BiAlO₃ (Pna2₁) by ML-DFT-r2SCAN => average linear thermal expansion coefficient at 300 K 8.8 ppm/°C
Rb₃Sc₃PoSe₅ (Cm) by ML-r2SCAN+rVV10, quasi-harmonic to first order => direction-averaged linear expansion coefficient α_L(300 K) computed with the r2SCAN functional 16.7 ppm/°C
ZnSi (Pm-3m) by ML-DFT-r2SCAN => average linear thermal expansion coefficient at 300 K 22.1 ppm/°C
Cd₂SiTe₄ (I-4) by ML-r2SCAN+rVV10, quasi-harmonic to first order => direction-averaged linear expansion coefficient α_L(300 K) computed with the r2SCAN functional 8.6 ppm/°C
MoRhPdPt (P4mm) by ML-r2SCAN, quasi-harmonic to first order => direction-averaged linear expansion coefficient α_L(300 K) computed with the r2SCAN functional 9.2 ppm/°C
Rb3ReO5 (P-421m) by ML-r2SCAN, quasi-harmonic to first order => direction-averaged linear expansion coefficient α_L(300 K) computed with the r2SCAN functional 24.9 ppm/°C
CoAs (Pnma) by ML-r2SCAN, quasi-harmonic to first order => direction-averaged linear expansion coefficient α_L(300 K) computed with the r2SCAN functional 11.9 ppm/°C
W₂Co (P2₁/c) by ML-r2SCAN, quasi-harmonic to first order => direction-averaged linear expansion coefficient α_L(300 K) computed with the r2SCAN functional 6.0 ppm/°C
La₂V₂B₈Te₂Os (Pbam) by ML-DFT-r2SCAN => average linear thermal expansion coefficient at 300 K 7.2 ppm/°C
LiSr₂Mg₂AlN₄ (P2₁/m) by ML-DFT-r2SCAN => average linear thermal expansion coefficient at 300 K 10.8 ppm/°C
La₃GaO₆ (Cmc2₁) by ML-r2SCAN, quasi-harmonic to first order => direction-averaged linear expansion coefficient α_L(300 K) computed with the r2SCAN functional 9.2 ppm/°C
TiZnGe (I4/mmm) by ML-r2SCAN, quasi-harmonic to first order => direction-averaged linear expansion coefficient α_L(300 K) computed with the r2SCAN functional 13.1 ppm/°C
Hf₂Co₂₁C₆ (Fm-3m) by ML-r2SCAN, quasi-harmonic to first order => direction-averaged linear expansion coefficient α_L(300 K) computed with the r2SCAN functional 9.9 ppm/°C
Sn₂S (Pnnm) by ML-r2SCAN, quasi-harmonic to first order => direction-averaged linear expansion coefficient α_L(300 K) computed with the r2SCAN functional 17.3 ppm/°C
WSiP₃ (R-3m) by ML-DFT-r2SCAN => average linear thermal expansion coefficient at 300 K 6.6 ppm/°C
Ag₃As₄ (I4/mmm) by ML-r2SCAN, quasi-harmonic to first order => direction-averaged linear expansion coefficient α_L(300 K) computed with the r2SCAN functional 17.3 ppm/°C
ZnIn₂SnSb₄ (I-42m) by ML-r2SCAN+rVV10, quasi-harmonic to first order => direction-averaged linear expansion coefficient α_L(300 K) computed with the r2SCAN functional 6.1 ppm/°C
Ru₉Co₇ (Pm-3m) by ML-r2SCAN, quasi-harmonic to first order => direction-averaged linear expansion coefficient α_L(300 K) computed with the r2SCAN functional 8.9 ppm/°C
BeBO₃ (P2₁/c) by ML-r2SCAN, quasi-harmonic to first order => direction-averaged linear expansion coefficient α_L(300 K) computed with the r2SCAN functional 0.7 ppm/°C
La7SmY7LuO24 (P-1) by ML-r2SCAN, quasi-harmonic to first order => direction-averaged linear expansion coefficient α_L(300 K) computed with the r2SCAN functional 7.6 ppm/°C
SrPtSi (P2₁3) by ML-DFT-r2SCAN => average linear thermal expansion coefficient at 300 K 8.4 ppm/°C
KMgP (P-43m) by ML-r2SCAN, quasi-harmonic to first order => direction-averaged linear expansion coefficient α_L(300 K) computed with the r2SCAN functional 19.5 ppm/°C
Cs₂Au (I4/mmm) by ML-r2SCAN, quasi-harmonic to first order => direction-averaged linear expansion coefficient α_L(300 K) computed with the r2SCAN functional 29.9 ppm/°C
Ta₂LuN (P6₃/mmc) by ML-DFT-r2SCAN => average linear thermal expansion coefficient at 300 K 6.1 ppm/°C